Machine-learning estimates, not calculations

We ran ML-r2SCAN+rVV10 on the cubic BaF2(110)/cubic Mg2Si(110) interface and found that its work of separation is 1 J/m².
We ran ML-r2SCAN+rVV10 on the body-centered cubic Ta(100)/tetragonal TiAlN2(001) [rock salt (100)] interface and found that its work of separation is 3.2 J/m².
When the tetragonal InBi(102)/cubic Yb(110) interface is calculated with ML-r2SCAN+rVV10, the work of separation is 1.9 J/m².
When the tetragonal WB(112)/tetragonal TiAlN2(001) [rock salt (100)] interface is calculated with ML-r2SCAN+rVV10, the work of separation is 2.7 J/m².
When the hexagonal WC(10-10)/orthorhombic Sr3Sn2O7(100) interface is calculated with ML-r2SCAN+rVV10 (remark: this method failed a lab check: work of separation), the work of separation is 0.7 J/m².
We ran ML-r2SCAN+rVV10 on the cubic RuAl(100)/orthorhombic ScGe(001) interface and found that its work of separation is 4.7 J/m².
We ran ML-r2SCAN+rVV10 on P-43m Cu3NbS4(110) on Pnma LaGaO3(100) and found that its work of separation is 1.2 J/m².
We ran ML-r2SCAN+rVV10 on the rhombohedral Sb(0001)/cubic HfB12(100) interface and found that its work of separation is 1 J/m².
We ran ML-r2SCAN+rVV10 on the cubic FeCo(110)/hexagonal CdS(10-10) interface (remark: this method failed a lab check: work of separation) and found that its work of separation is 1.6 J/m².
When the rhombohedral PdCoO2(0001)/α-GaF3(0001) interface is calculated with ML-r2SCAN+rVV10 (remark: this method failed a lab check: work of separation), the work of separation is 2.2 J/m².
We ran ML-r2SCAN+rVV10 on the cubic GaSb(110)/monoclinic As2Te3(201) interface and found that its work of separation is 0.3 J/m².
When the hexagonal Zr5Ge3(10-10)/cubic ZnAl2O4(110) interface is calculated with ML-r2SCAN+rVV10 (remark: this method failed a lab check: work of separation), the work of separation is 2.5 J/m².
When Pb(001) on LiCl(001) (rock salt structure) is calculated with ML-r2SCAN+rVV10 (remark: this method failed a lab check: a work of adhesion's change between two substrates), the work of separation is 0.3 J/m².
When the CaCu5-type ThIr5(11-21)/hexagonal Cd(0001) interface is calculated with ML-r2SCAN+rVV10, the work of separation is 2.8 J/m².
We ran ML-r2SCAN+rVV10 on the full-Heusler Co2FeSi(110)/rhombohedral InGaZnO4(11-20) interface (remark: this method failed a lab check: work of separation) and found that its work of separation is 2 J/m².
When the tetragonal MnIr(110)/cubic CoSi2(110) interface is calculated with ML-r2SCAN+rVV10, the work of separation is 4.5 J/m².